Surrogate-model predictions

Calculations on Pna21 BiInO3(100) on P-4m2 AlInAs2(112) [zincblende (110)] with ML-r²SCAN+rVV10 yield a work of separation (WoS) of 1.59 J/m2.

Calculations on cubic HfN(100) on top of cubic AlSb(110) with ML-r²SCAN+rVV10 (remark: this method failed a lab check: work of separation) yield a work of separation (WoS) of 1.27 J/m2.

Calculations on hexagonal VB<sub>2</sub>(10-12) on top of tetragonal In(001) with ML-r²SCAN+rVV10 yield a work of separation (WoS) of 2.46 J/m2.

Calculations on monoclinic ScTaO<sub>4</sub>(110) on top of rhombohedral Ga<sub>2</sub>O<sub>3</sub>(01-12) with ML-r²SCAN+rVV10 yield a work of separation (WoS) of 1.36 J/m2.

Calculations on tetragonal TmOI(001) on top of orthorhombic SiS<sub>2</sub>(110) with ML-r²SCAN+rVV10 yield a work of separation (WoS) of 0.17 J/m2.

With ML-r²SCAN+rVV10, we obtain for cubic ScF<sub>3</sub>(110) on top of orthorhombic Sb<sub>2</sub>Se<sub>3</sub>(101) a work of separation (WoS) of 0.38 J/m2.

With ML-r²SCAN+rVV10, we obtain for tetragonal K<sub>2</sub>UO<sub>4</sub>(001) on top of cubic MgO(100) a work of separation (WoS) of 0.53 J/m2.

Calculations on the MoB(110) (α-MoB type)–Cu(001) interface with ML-r²SCAN+rVV10 (remark: this method has passed no lab check, and failed one on pairs that react) yield an interfacial cleavage energy of 3.33 J/m2.

With ML-r²SCAN+rVV10, we obtain for orthorhombic PdSi(011) on top of orthorhombic Ni<sub>2</sub>Si(100) a work of separation (WoS) of 3.2 J/m2.

Calculations on monoclinic MoTe<sub>2</sub>(001) on top of rhombohedral BaGeF<sub>6</sub>(11-20) with ML-r²SCAN+rVV10 (remark: this method failed a lab check: work of separation) yield a work of separation (WoS) of 0.18 J/m2.

Calculations on Ni(001) on TiO2(101) (rutile structure) with ML-r²SCAN+rVV10 (remark: this method failed a lab check: a work of adhesion's change between two substrates) yield an interfacial cleavage energy of 1.72 J/m2.

With ML-r²SCAN+rVV10, we obtain for cubic Co<sub>2</sub>MnGa(100) on top of cubic Lu<sub>2</sub>O<sub>3</sub>(110) (remark: this method failed a lab check: work of separation) a work of separation (WoS) of 1.71 J/m2.